Neural-network predictions (not simulated directly).

ML-r2SCAN+rVV10 run on Pd(111)/N-terminated ε-TaN-structured TaN(11−21) (remark: this method failed a lab check) finished: W_sep = 3.2 J/m²
ML-r2SCAN+rVV10 run on TlInCl4 (I4_1/amd, #141) finished: G = 6 GPa
ML-hybrid DFT (HSE06) run on CaBiCuTe3 (P21/m), (10-1) surface, from the bulk band edges finished: IP = 4.3 eV
ML-DFT (r2SCAN) run on amorphous SiO2/HfO2 stack with an oxide layer whose cations are 50% germanium and 50% tungsten (remark: a learned potential made the glass; this method failed a lab check; the HfO2 is largely crystalline) finished: ΔV_th = -0.20 V
ML-r2SCAN+rVV10 run on (SiO2)0.537(B2O3)0.22(GeO2)0.244 glass (remark: a learned potential made the glass) finished: mass density ρ_m = 2.4 g/cc
ML-r2SCAN+rVV10 run on ScZr2Te2 (I4/mmm, #139) finished: estimated energy gap = 0.0 eV
ML-r2SCAN+rVV10 with HSE06 band edges run on CuInS2(103) covered by Si3Ge(112) [diamond structure (110)], fit 2 finished: valence-band offset (film minus the substrate) = 0.6 eV
ML-r2SCAN+rVV10 run on monolayer BiOBr on AuIn2(111) finished: unrelaxed work of adhesion = 0.3 J/m²
ML-HSE06 + spin-orbit coupling run on InxGa1−xSb (x = 0.0625)/AlxGa1−xSb (x = 0.75) heterojunction on a (001) GaSb substrate (remark: this method failed a lab check) finished: conduction-band offset (second layer minus the first layer) = 0.5 eV
ML-r2SCAN+rVV10 run on Cs18Po4Te2Se3 (P-3, #147) finished: E_f = -1.2 eV atom⁻¹
ML-r2SCAN+rVV10 run on Si0.74La0.2Y0.06O0.51N0.907 glass (remark: a learned potential made the glass) finished: elastic modulus (E) = 140 GPa
ML-DFT (r2SCAN) run on MoAl2 (Fm-3m), (311) surface finished: electron work function = 4.3 eV
ML-DFT (r2SCAN) run on ZnGa2SnAs4 (I-4, #82) finished: G = 41 GPa
ML-DFT (r2SCAN) run on crystalline Ir3Zn on amorphous ZrO2 with 7 O/nm² between them (remark: a learned potential made the glass; this method failed a lab check) finished: effective workfunction Φ_eff = 5.6 eV
ML-DFT (r2SCAN) run on amorphous Fe59Al30Co7Mg4 oxide (remark: a learned potential made the glass) finished: DC dielectric constant = 13
ML-r2SCAN+rVV10 run on (Nb2O5)0.802(ZrO2)0.198 glass (remark: a learned potential made the glass) finished: elastic modulus (E) = 70 GPa
ML-r2SCAN+rVV10 with HSE06 band edges run on SrS3 (Aea2), P on S's site, in the growth that favours it most (remark: further charges may be stable) finished: formation energy for E_F in the middle of the band gap = 1.6 eV
ML-DFT (r2SCAN) run on AcHgTl (P63/mmc) finished: G = 25 GPa
ML-r2SCAN+rVV10 run on Mg(0001)/SrO(110) (remark: this method failed a lab check) finished: W_sep = 1.2 J/m²
ML-DFT (r2SCAN) run on crystalline AuMo on an amorphous HfO2 substrate (remark: a learned potential made the glass) finished: unrelaxed W_sep = 1.9 J/m²
ML-r2SCAN+rVV10 run on Cr3As (Pm-3n), (211) surface finished: surface energy σ = 1.6 J/m²
ML-DFT (r2SCAN) run on Hg in the Cu matrix (T = 400 K) finished: grain boundary segregation free energy = -0.6 eV
ML-r2SCAN+rVV10 run on ordered Hg0.25Mg0.75Te (P-4m2, #115), (114) slab, from the bulk band edges finished: IP = 5.8 eV
ML-DFT (r2SCAN) run on ZnFeAg4B4Pt5Rh5 (P4/mbm, #127) finished: Drude plasma frequency = 3.4 eV
ML-HSE06 + spin-orbit coupling run on GaN/MgxZn1−xO (x = 0.0625) heterojunction on a (0001) ZnO substrate (remark: this method failed a lab check) finished: conduction-band offset (second layer minus the first layer) = -0.2 eV
ML-r2SCAN+rVV10 run on amorphous Hf74Mg26 oxide (remark: a learned potential made the glass) finished: elastic modulus (E) = 147 GPa
ML-DFT (r2SCAN) run on Mg in the Ru matrix (T = 400 K) finished: grain boundary segregation free energy = -0.6 eV
ML-DFT (r2SCAN) run on RbSrI3 (Cmcm, #63), (001) slab finished: surface energy σ = 0.2 J/m²
ML-r2SCAN with HSE06 band edges run on MgAl2S4 (Pnma), Fe on Mg's site (remark: further charges may be stable) finished: (0/+1) defect level above the top of the valence band = 1.3 eV
ML-DFT (r2SCAN) run on RbK2Mg2F7 (I4/mmm, #139), (001) slab finished: surface energy σ = 0.3 J/m²
an ML model of the study of adsorption in HSE06+D4 (starting from r2SCAN's structures) run on YZn4Ge3Pt2Rh3 (P-62m), (10-11) surface finished: E_ads(N) from HSE06+D4 = 0.1 eV
an ML model of a dielectric-dependent hybrid + spin-orbit coupling run on BaTixGe1−xO3 (x = 0.5)/BaSnO3 heterojunction on a (001) K0.5Ag0.5NbO3 substrate (remark: this method failed a lab check) finished: valence-band offset (first layer minus the second layer) = 0.8 eV